Machine-learning estimates, not calculations

film of NiSi (001) (Pnma) on SnSe<sub>2</sub> (0001) (P-3m1); estimated r2SCAN+rVV10 (remark: this method failed a lab check: work of separation); work of interfacial separation 1.11 J/m²
Fm-3m Pt(111) on Pnma Sr3SiO(010); estimated r2SCAN+rVV10 (remark: this method failed a lab check: work of separation); work of interfacial separation 2.13 J/m²
film of Bi<sub>2</sub>TeO<sub>5</sub> (100) (Aem2) on Si<sub>3</sub>Ge (110) (P-4m2) [diamond structure (100)]; estimated r2SCAN+rVV10; work of interfacial separation 1.16 J/m²
film of ScPd<sub>3</sub> (110) (Pm-3m) on V<sub>2</sub>MoO<sub>8</sub> (010) (Cmm2); estimated r2SCAN+rVV10 (remark: this method failed a lab check: work of separation); work of interfacial separation 3.02 J/m²
film of Co<sub>2</sub>AlSi<sub>2</sub> (01-11) (P-3m1) on PbTiO<sub>3</sub> (100) (P4mm); estimated r2SCAN+rVV10 (remark: this method failed a lab check: work of separation); work of interfacial separation 1.55 J/m²
film of GaAs (110) (F-43m) on TlI (001) (Cmcm); estimated r2SCAN+rVV10; work of interfacial separation 0.37 J/m²
film of BaO (100) (Fm-3m) on SrSe (100) (Fm-3m); estimated r2SCAN+rVV10; work of interfacial separation 0.43 J/m²
Fm-3m LaMg3(100) on R-3m KLaO2(0001); estimated r2SCAN+rVV10 (remark: this method failed a lab check: work of separation); work of interfacial separation 0.21 J/m²